Estimates, from a fitted model

Columns: ML-estimated Debye temperature θ_D [K]; ML-estimated enthalpy of formation from the elements [eV/atom]
CsIn2SbO2 is 190 -1.25
Nd3AlS6 is 300 -2.14
YbBe2Sb2 is 260 -0.45
Mg2Nb0.15Pd0.85 is 310 -0.42
HfCoBi is 280 -0.44
SbPtCl is 170 -0.62
VZr2 is 200 -0.04
Cs5Sn2Se6 is 120 -1.15
LaTi2CuNi2Sn is 290 -0.46
ScAsIr is 270 -1.06
HoTe2CO2 is 200 -1.55
ZrFe4P12 is 680 -0.56
YCu4Al2 is 400 -0.38
Ag2CdBr4 is 110 -0.76
Pbam Sr2Ca5Sb6 is 230 -1.07
Co6Mo6Nb is 430 -0.07
SbPtGa3 is 240 -0.43
LiHfSb2 is 240 -0.63
Ti3CrSe6 is 290 -1.19
TmIrAl is 240 -0.95
Ca2Ti2Sb2OF2 is 280 -2.39
ZrP1.2S0.8 is 450 -1.39
Al2InGeSe9 is 200 -0.60
Ga19.73Mo4S1.27 is 290 -0.21
Ge3Pd5 is 260 -0.54
Ta4Ti3Sn2O20 is 510 -2.88
As0.87W0.13Si2 is 460 -0.08
HfTiW is 240 -0.06
CsGe2As2 is 200 -0.32
CaAg2Sn is 210 -0.40
Fe0.9Ni0.1 is 420 -0.01
YbZr0.285Sc0.665Sb is 230 -1.01